Task: estimate the ML-r2SCANh result for BaP₂ (P2₁/c, monoclinic).
Answer: ion-clamped dielectric constant 8.5

Q: What does ML-HSE06 + spin-orbit coupling give for the GaSb–MgTe₀.₃₇₅S₀.₆₂₅ heterointerface grown on AlP(001) (remark: this method failed a lab check)?
A: The valence band offset ΔEv (positive if lower in the second layer) is 1.88 eV.

Q: What does ML-r2SCAN+rVV10 give for 1L ZrSe₂/1T-TaSe₂?
A: The energy per unit area to separate the interface into unrelaxed slabs is 0.27 J/m^2.

Q: What does ML-r2SCAN+rVV10 with HSE06 band edges give for the MoP₂(010) (Cmc2₁)/InPO₄(010) (Cmcm) interface (remark: this method failed a lab check)?
A: The electron injection barrier is 1.31 eV.

Task: estimate the ML-r2SCAN+rVV10 result for clinosafflorite (cobalt diarsenide).
Answer: estimated E_gap 0.18 eV

Task: estimate the ML-r2SCAN+rVV10 result for the (210) facet of SrCa₃SiRh₄ (Pm3̄m, cubic).
Answer: WF 2.86 eV

Q: What does ML-r2SCAN+rVV10 give for Al₀.₇₁La₀.₂₉O₁.₁₅N₀.₂₄ glass (remark: a learned potential made the glass)?
A: The Young's modulus (Y) is 117 GPa.

Task: estimate the ML-DFT (r2SCAN) result for Sc₆IrSe₂ (P6̄2m, hexagonal).
Answer: ħω_p 2.00 eV